These calculated values have been blurred a little, so none is exact.

We consider the B_C-Sc_Si complex in 4H-carborundum (remark: B_C–Sc_Si can rearrange into a lower defect), for which the approximate hybrid DFT (HSE06) metastable (+2/+1) charge transition level above the VBM is 0.1 eV.
For the 1L InSe/NiSi₂(111) interface, we find the approximate r²SCAN+rVV10 unrelaxed separation energy per unit area to be about 0.17 J m⁻².
The approximate r²SCAN+rVV10 with HSE06 band edges functional places the VBM of Bi₂Se₃O₁₀ relative to CaAl₄O₇ for a Bi₂Se₃O₁₀(110) [C2/c]/CaAl₄O₇(111̄) [C2/c] junction at -1.33 eV.
Density functional theory with approximate r²SCAN+rVV10 with HSE06 band edges puts the Schottky barrier height for electrons for TiTc(100) [Pm3̄m] on RuGe(100) [P2₁3] (remark: this method failed a lab check: a barrier's change between two metals on one substrate) at 0.4 eV.
Checked the approximate DFT (r2SCAN) pair binding energy for (Al_Zr-Sr_Hf)′′′ formed from Al_Zr′ + Sr_Hf′′ (> 0 is attractive) for the Al_Zr-Sr_Hf complex in hafnium zirconate (Pc, an ordered alloy) and got about -0.11 eV.
